Task: estimate the ML-r2SCAN+rVV10 result for Ca3AuSb (space group P21/m).
Answer: estimated energy band gap 0.00 eV

Task: estimate the ML-r2SCAN+rVV10 result for Cs2PSe5 (space group P-1).
Answer: estimated energy band gap 1.65 eV